Estimates, from a fitted model

# ML-estimated band-gap energy [electronvolts]; ML-estimated formation enthalpy [eV/atom]; ML-estimated T_m [kelvins]; ML-estimated volume per atom [Å³]; ML-estimated total thermal conductivity [W/(m K)]
FeGa2.83Al0.17: 0.40 -0.21 1027 15.90 4.46
Ce₄Si₂.₈Sn₀.₂S₁₂: 2.58 -1.76 1630 23.1 1.15
ZnPTe0.04S2.96: 3.22 -0.57 984 20.4 1.90
Ag0.7Li0.3F2: 1.68 -1.54 677 12.94 1.71
cubic ZnCuWSrO₆ (#225): 2.39 -2.16 1671 11.67 2.02
ZnO₀.₉Se₀.₁: 2.77 -1.70 1891 12.91 9.9
Rb₀.₀₅Li₀.₉₅AlSe₂: 4.13 -1.29 1234 23.3 3.52
Ce0.01La1.99Na0.3O2.92: 5.21 -3.55 2154 16.40 1.94
CdGd₂Te₄: 1.22 -1.28 1462 34.1 1.12
Sr₃V₂Se₄O₁₆: 2.74 -2.04 1152 14.56 1.55
ZnYCsS₃: 3.32 -1.80 1557 26.7 1.31
C3H6As4Br6: 2.53 -0.09 385 20.5 1.44
PbRb₂I₆: 1.70 -1.00 713 44.5 0.348
K₀.₂Na₀.₈ReO₄: 4.14 -1.86 755 15.11 2.03
Tl₃BiSe₃: 0.95 -0.37 698 29.7 0.312
InP₀.₉₈As₀.₀₂: 1.34 -0.36 1292 25.4 31.9
rhombohedral GaZnTeP (#160): 1.93 -0.53 1407 23.9 8.5
NaGaS2: 3.55 -1.18 1167 22.3 3.50
Eu₅P₆Ge₂: 0.85 -1.09 1549 24.8 1.99
Mg₀.₂₅Hg₀.₇₅Sc₂Se₄: 1.19 -1.49 1524 24.9 1.34
Ba3La4Sc2Se12: 1.85 -2.23 1718 28.2 0.94
PAsSe₂O₈: 4.50 -1.42 805 13.17 3.32
HgH₂O₂: 3.59 -0.75 556 11.55 2.55
Ga₂CdTeSe₃: 2.18 -0.68 1213 26.9 1.50
MoNb2O12Sr4: 3.39 -3.01 1838 13.45 1.22
Ag11Ir2S16Ta3: 1.69 -0.48 1186 21.7 0.55
YCs₃H₆O₆: 5.19 -1.76 803 15.22 0.96
AgBi₀.₉₆Sb₀.₀₄SO: 1.50 -0.68 1170 17.94 0.53
GdH₄I₃O₁₁: 4.09 -1.06 705 13.17 1.04
AgAlBi₂Se₉Sr₄: 1.29 -1.31 1336 27.1 0.441
CoTe₃: 0.24 -0.20 1120 24.0 4.66
Mg2LaNbO6: 4.09 -3.25 2064 11.84 2.49